# Surrogate-model predictions for possibly hypothetical materials

[an ML model of the study of a defect (r²SCAN+rVV10, against HSE06's band edges)] BiInTe (Pnma), interstitial H (remark: further charges may be stable): defect formation energy for a midgap Fermi level, minimized over the allowed atomic chemical potentials = 1.41 eV
[ML-r²SCAN with HSE06 band edges] CuZn2GaS4 (I-42m), Cl on S's site, in the growth that favours it most (remark: further charges may be stable): formation energy for EF in the middle of the band gap = 0.93 eV
[an ML model of the study of a defect (r²SCAN+rVV10, against HSE06's band edges)] ordered In0.875Al0.125Sb (F-43m, no. 216), Zn_In defect (remark: further charges may be stable): defect formation energy for a midgap Fermi level, minimized over the allowed atomic chemical potentials = 0.05 eV
[ML-r²SCAN with HSE06 band edges] CaSnF6 (R-3), interstitial Cs, in the growth that favours it most (remark: further charges may be stable): formation energy for EF in the middle of the band gap = -0.11 eV
[an ML model of the study of a defect (r²SCAN, against HSE06's band edges)] IrN2 (P21/c), interstitial H (remark: further charges may be stable): defect formation energy for a midgap Fermi level, minimized over the allowed atomic chemical potentials = 2.79 eV
[ML-r²SCAN+rVV10 with HSE06 band edges] BaS (barium sulfide) (Fm-3m, no. 225), P_S defect, in the growth regime where the defect forms most readily (remark: further charges may be stable): formation energy for EF in the middle of the band gap = 1.13 eV
[ML-r²SCAN+rVV10 with HSE06 band edges] MgCd3Te4 (I-42m), Li on Cd's site, in the growth that favours it most (remark: further charges may be stable): formation energy for EF in the middle of the band gap = 0.21 eV
[ML-r²SCAN+rVV10 with HSE06 band edges] Sr6Li6Zr3As2N8 (F222, no. 22), N_Li defect, in the growth regime where the defect forms most readily (remark: further charges may be stable): formation energy for EF in the middle of the band gap = 2.78 eV
[ML-r²SCAN with HSE06 band edges] Si39C41 (P1, no. 1), Al_C defect, in the growth regime where the defect forms most readily (remark: further charges may be stable): formation energy for EF in the middle of the band gap = 6.15 eV
[an ML model of the study of a defect (r²SCAN, against HSE06's band edges)] Ti3RuO8 (titanium ruthenium oxide) (C222, no. 21), Nb_Ti defect (remark: further charges may be stable): defect formation energy for a midgap Fermi level, minimized over the allowed atomic chemical potentials = 0.19 eV
[ML-r²SCAN with HSE06 band edges] monoclinic TbNbO4, H_i defect, in the growth regime where the defect forms most readily (remark: further charges may be stable): formation energy for EF in the middle of the band gap = 0.73 eV
[ML-r²SCAN with HSE06 band edges] LaSi2P6 (Cmc2_1, no. 36), Al_P defect, in the growth regime where the defect forms most readily (remark: further charges may be stable): formation energy for EF in the middle of the band gap = 1.92 eV